Task: estimate the ML-r2SCAN+U result for Br3KMn (space group Pm-3m, #221).
Answer: separation of the two highest valence bands in the VBM spin channel 0.00 eV